Machine-learning estimates, not calculations

| compound | space group | system | theory | result |
|---|---|---|---|---|
| bixbyite In2O3 | - | complex of P replacing an In atom and a V_In vacancy | ML-predicted HSE06 | binding energy (positive if they attract) (Fermi level at the conduction band's bottom) 2.72 eV |
| wurtzite GaN | P63mc | C on N's site next to Zr on Ga's site | ML-predicted HSE06 | E_B (neutral) 2.91 eV |
| monoclinic HfO2 | - | Ni interstitial beside Zr replacing a Hf atom | ML-estimated HSE06 | binding energy of the pair in charge state -1 0.26 eV |
| hafnon, HfSiO4 | - | B_Si-Ge_Si complex | ML-predicted HSE06 | binding energy (positive if they attract) (between neutral defects) 0.13 eV |